Within ML-r2SCAN, amorphous B38Si28N23H11 at 2.179 g/cm³ (remark: a learned potential made the glass) is found to have a static dielectric constant of 12.

amorphous GeTeSe (atomic ratio Ge:Te:Se = 5:38:57) was studied in ML-r2SCAN (remark: a learned potential made the glass), where its static dielectric constant equals 20.

Within ML-r2SCAN, amorphous Si68Ba26Nb6 oxide (remark: a learned potential made the glass) is found to have a static dielectric constant of 8.

amorphous GeSbSe (atomic ratio Ge:Sb:Se = 8:26:66) was studied in ML-r2SCAN (remark: a learned potential made the glass), where its static dielectric constant equals 19.

Within ML-r2SCAN, amorphous Ca61Ba21Hf13Sr5 oxide (remark: a learned potential made the glass) is found to have a static dielectric constant of 15.

Within ML-r2SCAN, melt-quenched amorphous Zn$_{0.74}$W$_{0.17}$In$_{0.09}$O$_x$ (remark: a learned potential made the glass) is found to have a static dielectric constant of 15.

amorphous Ta₂₃.₁La₄.₄Ba₄.₁O₆₈.₄ was studied in ML-r2SCAN (remark: a learned potential made the glass), where its static dielectric constant equals 18.

amorphous La₂₆.₆Ba₁₁.₂Hf₃.₇O₅₈.₅ was studied in ML-r2SCAN (remark: a learned potential made the glass), where its static dielectric constant equals 23.

Within ML-r2SCAN, amorphous Si–Al–Y–O–N (36.1 at.% Si, 3.2 at.% Al, 1.2 at.% Y, 20.2 at.% O and 39.2 at.% N) (remark: a learned potential made the glass) is found to have a static dielectric constant of 8.

amorphous GaAsSe (atomic ratio Ga:As:Se = 22:22:56) was studied in ML-r2SCAN (remark: a learned potential made the glass), where its static dielectric constant equals 12.

amorphous Hf–Lu–O–N (32 at.% Hf, 7.5 at.% Lu, 30.8 at.% O and 29.6 at.% N) was studied in ML-r2SCAN (remark: a learned potential made the glass), where its static dielectric constant equals 24.

amorphous Zr86Bi14 oxide was studied in ML-r2SCAN (remark: a learned potential made the glass), where its static dielectric constant equals 25.

amorphous Ta–B–O–N (27.6 at.% Ta, 4.1 at.% B, 54.6 at.% O and 13.7 at.% N) was studied in ML-r2SCAN (remark: a learned potential made the glass), where its static dielectric constant equals 20.

amorphous Zr₈.₉Ta₈.₆Hf₇.₇Ti₆.₇O₆₈.₁ was studied in ML-r2SCAN (remark: a learned potential made the glass), where its static dielectric constant equals 22.

amorphous Ta₁₆.₄Ba₅.₇Ge₆La₅.₃O₆₆.₆ was studied in ML-r2SCAN (remark: a learned potential made the glass), where its static dielectric constant equals 16.

Within ML-r2SCAN, amorphous B₂₀.₂Y₉.₇Mg₆Ti₄.₄O₅₉.₇ (remark: a learned potential made the glass) is found to have a static dielectric constant of 10.